Estimates, from a fitted model

Table. ML-estimated atomic volume [Å³].
trichlorosulfonium tetrachloroaluminate: 28.6
NaMnGa₂As₃H₄O₁₄: 11.11
AgB₃P₂Se₁₀: 22.8
Cs₂KCr₀.₉Al₀.₁F₆: 18.19
RbPrAs₄O₁₂: 14.77
Cu₃Se₂O₉: 12.59
EuO₆Sr₂Ta: 14.38
Ni2Si5Mn2AgHO15: 11.40